Task: estimate the ML-r²SCAN+rVV10 result for KTl2NbS4 (Pmmm).
Answer: electron band mass 1.41 m_e

Q: What does ML-r2SCAN give for CaCrCo2AgF11 (P21)?
A: The electron band mass is 14.5 m_e.

Task: estimate the ML-r²SCAN+rVV10 result for Cs2LiTi2N3O (Pnma).
Answer: electron band mass 1.05 m_e

Task: estimate the ML-r²SCAN+U result for LiTiInGaFe2O8 (P2/m).
Answer: electron band mass 3.2 m_e

Task: estimate the ML-r2SCAN result for BaYCuSe3 (Cmcm).
Answer: electron band mass 0.57 m_e

Task: estimate the ML-r²SCAN+U result for Zn2NiTa2O8 (Cm).
Answer: electron band mass 2.05 m_e

Task: estimate the ML-r²SCAN+rVV10, without spin-orbit coupling result for Hg3SbI2Cl (Pm).
Answer: electron band mass 0.152 m_e

Task: estimate the ML-r²SCAN+U result for KCu(HSeO3)2Br (P2/c).
Answer: electron band mass 17.0 m_e

Q: What does ML-r²SCAN+rVV10 give for Na2Sn(OH)6 (P2)?
A: The electron band mass is 0.47 m_e.

Q: What does ML-r²SCAN+rVV10 give for InAlTe2ICl (P3m1)?
A: The electron band mass is 0.38 m_e.

Task: estimate the ML-r2SCAN result for RaDy2O4 (Pnma).
Answer: electron band mass 0.59 m_e

Task: estimate the ML-r²SCAN+U result for MgTa11O18 (I4/m).
Answer: electron band mass 4.0 m_e

Task: estimate the ML-r2SCAN result for Cs2Rb3Ge2AuSe8 (Pc).
Answer: electron band mass 2.11 m_e

Task: estimate the ML-r²SCAN+rVV10 result for Sr2Mg3Tl2Cu2S2Cl10 (C2).
Answer: electron band mass 0.73 m_e

Q: What does ML-r2SCAN give for terbium gallium garnet (Tb3Ga5O12)?
A: The electron band mass is 0.35 m_e.

Q: What does ML-r2SCAN give for Ag5P2N3O20 (P-1)?
A: The electron band mass is 5.1 m_e.